Learned estimates of DFT results (not simulated directly).

[ML-r2SCAN] VRuGa2 (Pmc21): resistivity times mean free path along worst axis = 55 ×10⁻¹⁶ Ω m²